Surrogate-model predictions

monoclinic HfO2, interstitial Cu next to interstitial Cu by estimated HSE06 => neutral-state association energy 1.31 eV
β-Ga2O3, Se_O-Zr_Ga complex by ML-HSE06 => binding energy of the pair in charge state +3 -0.96 eV
cassiterite (SnO2), Ge_Sn-Cu_i pair by estimated HSE06 => binding energy for all-neutral constituents 0.35 eV
ceria (CeO2) (space group Fm-3m), N on O's site next to Ti on Ce's site by ML-HSE06 => binding energy associated with N_O(+3) + Ti_Ce(0) → N_O–Ti_Ce(+3) 1.57 eV
4H-SiC, complex of Co substituting for Si and a vacancy on the C sublattice at nearest-neighbour separation by ML-predicted HSE06 => pair binding energy at total charge 0 3.08 eV
diamond-cubic Ge (space group Fd-3m), Si on Ge's site next to interstitial vanadium (V, which isn't a vacancy) by ML-hybrid DFT (HSE06) => pair binding energy for Fermi energy at the conduction band edge (positive if bound) 0.13 eV
C-type Sc2O3, Cu interstitial beside Be in place of one Sc atom by ML-estimated HSE06 => energy released by the reaction Be_Sc(+1) + Cu_i(+2) → Be_Sc–Cu_i(+3) 0.95 eV
HfZrO4 (space group Pc), W at a Hf site next to an O vacancy, an ordered alloy by estimated HSE06 => binding energy of the +2 complex 0.44 eV
hexagonal gallium(III) nitride, interstitial vanadium neighboring a Fe substitutional on Ga by surrogate HSE06 hybrid DFT => E_bind for (Fe_Ga-vanadium_i)[2+] from Fe_Ga[0] + vanadium_i[2+] (isolated defects minus complex) 1.04 eV
zinc-blende CdTe, La_Cd-Sc_Cd pair by ML-HSE06 => fixed-charge binding energy for La_Cd(+1) + Sc_Cd(+1) → La_Cd–Sc_Cd(+2) -0.19 eV
wurtzite ZnO, Al_Zn-N_i complex by ML-predicted HSE06 => energy lowering upon pairing, Al_Zn(+1) + N_i(0) → Al_Zn–N_i(+1) 0.23 eV
zircon (ZrSiO₄), defect pair of a Zr vacancy and vanadium in an interstitial position by ML-predicted HSE06 => pairing energy (energy released on pairing) for neutral defects 11.17 eV
fluorite CaF2, interstitial Cu next to a K interstitial by estimated HSE06 => energy lowering upon pairing, Cu_i(+2) + K_i(+1) → Cu_i–K_i(+3) -0.68 eV
hafnon, HfSiO4, As-on-Si substitution and P at a site normally held by O side by side by ML-HSE06 => binding energy (positive if they attract) (Fermi level at mid-gap) 1.79 eV
wurtzite AlN, extra, interstitial potassium atom beside sulfur on the nitrogen site by ML-predicted HSE06 => neutral complex dissociation energy 0.98 eV
bulk hexagonal BN, single Nb atom replacing B as a nearest neighbour of Hf substituting for B by ML-HSE06 => complex binding energy for total charge -1 1.7 eV
monoclinic ZrO2, complex of substitutional Si on the Zr sublattice and an extra, interstitial Zr atom by estimated HSE06 => energy lowering upon pairing, Si_Zr(0) + Zr_i(+2) → Si_Zr–Zr_i(+2) 1.88 eV
alpha-SnO (space group P4/nmm), 1NN complex of the N interstitial with Ta occupying one Sn site by ML-HSE06 => complex binding energy for total charge 0 0.83 eV
zinc-blende GaSb (space group F-43m), single Sb vacancy in the first coordination shell of Zr substituting for Ga by ML-HSE06 => binding energy (positive if they attract) (between neutral defects) 1.32 eV
θ-Al2O3 (space group C2/m), interstitial C atom next to an extra C atom between lattice sites by surrogate HSE06 => complex binding energy for total charge -4 -0.29 eV
bulk 2H-MoS2, interstitial Mn atom and one Al atom in place of a host Mo atom side by side by estimated HSE06 => binding energy of the -1 complex 2.56 eV
zinc-blende InP, As_In-N_i pair by ML-predicted HSE06 => binding energy for As_In(0) + N_i(-1) → As_In–N_i(-1) 0.8 eV
Si2N2O (space group Cmc21), F substituting for N with Sn on the Si sublattice as its nearest neighbour by ML-predicted HSE06 => pair binding energy (F_N(0) + Sn_Si(-2) → F_N–Sn_Si(-2)) 2.03 eV
beta-Si₃N₄ (space group P6₃/m, No. 176), titanium-for-silicon substitution adjacent to a vanadium interstitial by ML-hybrid DFT (HSE06) => binding energy of the complex (> 0 is attractive) for Ti_Si (q = 0) + vanadiumᵢ (q = +2) -> (Ti_Si-vanadiumᵢ) (q = +2) 0.32 eV